# ML estimates for possibly hypothetical materials (not simulated directly)

1. Cs3Cu3Se3S10 [P213]: ML-r2SCAN hole effective mass mp* 13.4 m0
2. Mg3Si3Cl14 [R-3m]: ML-r2SCAN+rVV10 hole effective mass mp* 5.5 m0
3. Ba2PtAmO6 [C2/m]: ML-r2SCAN hole effective mass mp* 2.95 m0
4. Li3BN2 (lithium nitridoborate) [I41/amd]: ML-r2SCAN hole effective mass mp* 1.72 m0
5. Ba2GaV3O11 [P21/c]: ML-r2SCAN hole effective mass mp* 11.7 m0
6. CsNa3PbO4 [P-1]: ML-r2SCAN hole effective mass mp* 11.4 m0
7. MgMnO3 [I4/mcm]: ML-r2SCAN+U hole effective mass mp* 2.08 m0
8. C13H17RuCl2N2PPtS [P-1]: ML-r2SCAN+rVV10 hole effective mass mp* 15.3 m0
9. C16H14BaO8 [C2/c]: ML-r2SCAN+rVV10 hole effective mass mp* 10.0 m0
10. Li7CeO6 [R3]: ML-r2SCAN hole effective mass mp* 7.5 m0
11. KGaS2 (potassium gallium disulfide) [I-42d]: ML-r2SCAN+rVV10 hole effective mass mp* 0.92 m0
12. Na3PdGa3O8 [R-3m]: ML-r2SCAN hole effective mass mp* 2.75 m0
13. Si7H6BrN3O [P-1]: ML-r2SCAN+rVV10 hole effective mass mp* 2.13 m0
14. Mn3PdO8·4H2O [P-1]: ML-r2SCAN+rVV10 hole effective mass mp* 9.4 m0
15. Sr3H5F [Cmcm]: ML-r2SCAN hole effective mass mp* 0.82 m0
16. Ca4La2Hf2TiO13 [Imm2]: ML-r2SCAN hole effective mass mp* 2.42 m0
17. Ra4Ba4PtHf7O24 [P3m1]: ML-r2SCAN+rVV10 hole effective mass mp* 4.1 m0
18. KNaBi10S16 [Fmm2]: ML-HSE06 with spin-orbit coupling where it matters, averaged at 300 K, over all directions HSE06 mean hole effective mass mh* 0.93 m0
19. Lu2H3As3O9 [Pnma]: ML-r2SCAN hole effective mass mp* 5.5 m0
20. Sr3GeSe4 [Pca21]: ML-r2SCAN+rVV10 hole effective mass mp* 0.71 m0
21. SrGeI4 [C2/m]: ML-r2SCAN+rVV10 hole effective mass mp* 1.13 m0
22. Mn3Zn8Ni4O15 [P21]: ML-r2SCAN+rVV10 hole effective mass mp* 5.4 m0
23. C6Na2O2N2Cl2 [P-1]: ML-r2SCAN+rVV10 hole effective mass mp* 4.7 m0
24. K2NaTa6Nb3Cl24 [P21]: ML-r2SCAN+rVV10 hole effective mass mp* 8.1 m0
25. Fe2TcF8 [C2/m]: ML-r2SCAN+U+rVV10 hole effective mass mp* 13.9 m0
26. SbH3SO4F6 [P-1]: ML-r2SCAN hole effective mass mp* 25.6 m0
27. MgZn3Te4 [P-43m]: ML-r2SCAN+rVV10 hole effective mass mp* 0.62 m0
28. SrSe [R3m]: ML-r2SCAN+rVV10 hole effective mass mp* 0.80 m0
29. Cs2TeO2Br4 [Cm]: ML-r2SCAN+rVV10 hole effective mass mp* 2.07 m0
30. SrSiO(SbO4) [C2/c]: ML-r2SCAN hole effective mass mp* 3.12 m0
31. LaDy7Tl8Te14S2 [C2]: ML-r2SCAN+rVV10, without spin-orbit coupling, averaged at 300 K, over all directions mean hole effective mass mh* 0.317 m0
32. LiMgVO4 [R-3]: ML-r2SCAN+U hole effective mass mp* 10.0 m0